Learned estimates of DFT results for materials that may not exist (not calculations)

ZnBa3 (space group P63/mmc)
functional: ML-r2SCAN
second-order elastic constant C13: 5 GPa